{"formula": "Bi2S3 (bismuth sulfide)", "sg": "Ia-3", "case": "(111)-oriented surface", "xc": "ML-r2SCAN+rVV10", "ionization energy [eV]": 5.53}
{"formula": "cubic ScAl3(110)/cubic NaF(100) contact", "xc": "ML-r2SCAN+rVV10 with HSE06 band edges", "remark": "this method failed a lab check", "electron barrier [eV]": 1.60}
{"formula": "Hf5Sn3 on ZnS(110)", "xc": "ML-r²SCAN", "interface energy [J/m²]": -0.14}
{"formula": "B20H20N4", "sg": "P-1", "xc": "ML-r2SCAN+rVV10", "hole mass [m_e]": 6.0}
{"formula": "C14H15Cl2N3Zn", "sg": "P-1", "xc": "ML-r2SCAN+rVV10", "hole mass [m_e]": 7.7}
{"formula": "crystalline IrTc on amorphous ZrO2", "xc": "ML-r²SCAN", "remark": "a learned potential made the glass", "unrelaxed work of separation [J/m²]": 2.23}
{"formula": "C10H6K2N10O6", "sg": "C2/c", "xc": "ML-HSE06", "estimated band gap [eV]": 2.31}
{"formula": "a-Hf0.48B0.43Si0.09OxNy (N/(N+O) = 0.36)", "xc": "ML-r2SCAN+rVV10", "remark": "a learned potential made the glass", "density [g/cm³]": 6.48}